Estimated by a model fitted to DFT

We ran ML-predicted r2SCAN+rVV10 on P-6m2 MoP(10-10) on Pnma PtGe(001) and found that its work of separation (WoS) is 1.98 J/m².

We ran ML-predicted r2SCAN+rVV10 on CuBS2(103) deposited on Ba4As2O(101) and found that its work of separation (WoS) is 1.19 J/m².

We ran ML-predicted r2SCAN+rVV10 on Nb2C(100) deposited on Ca4Bi2O(001) (remark: this method failed a lab check: work of separation) and found that its work of separation (WoS) is 1.87 J/m².

We ran ML-predicted r2SCAN+rVV10 on Ru(10-11) deposited on BaSnO3(100) (remark: this method failed a lab check: work of separation) and found that its work of separation (WoS) is 2.18 J/m².

When KErS2(10-14) deposited on orthorhombic CsPbBr3(010) is calculated with ML-predicted r2SCAN+rVV10, the work of separation (WoS) is 0.63 J/m².

When RuB2(100) deposited on Mg2Sn(111) is calculated with ML-predicted r2SCAN+rVV10 (remark: this method failed a lab check: work of separation), the work of separation (WoS) is 1.8 J/m².

When P63/mmc VP(10-10) on Fm-3m Pt(100) is calculated with ML-predicted r2SCAN+rVV10, the work of separation (WoS) is 4.16 J/m².

When Ti5Si4(001) deposited on AuSn4(010) is calculated with ML-predicted r2SCAN+rVV10, the work of separation (WoS) is 2.15 J/m².

When c-BN(110) deposited on BaSnF6(10-10) is calculated with ML-predicted r2SCAN+rVV10, the work of separation (WoS) is 0.91 J/m².

When KCl(110) deposited on RbSmO2(10-14) is calculated with ML-predicted r2SCAN+rVV10, the work of separation (WoS) is 0.38 J/m².

We ran ML-predicted r2SCAN+rVV10 on Ca(100) deposited on MgSe(100) (remark: this method failed a lab check: work of separation) and found that its work of separation (WoS) is 0.96 J/m².

When PrPt2(111) deposited on Pt(110) is calculated with ML-predicted r2SCAN+rVV10, the work of separation (WoS) is 4.68 J/m².

We ran ML-predicted r2SCAN+rVV10 on Ti2C(100) deposited on IrGe4(10-11) and found that its work of separation (WoS) is 2.8 J/m².

We ran ML-predicted r2SCAN+rVV10 on Gd3GaO6(110) deposited on Te2O5(001) and found that its work of separation (WoS) is 1.73 J/m².

When LaTaO4(100) deposited on KNdTe2(10-14) is calculated with ML-predicted r2SCAN+rVV10, the work of separation (WoS) is 0.7 J/m².

We ran ML-predicted r2SCAN+rVV10 on V3B2(201) deposited on MgAl2O4(100) (remark: this method failed a lab check: work of separation) and found that its work of separation (WoS) is 2.71 J/m².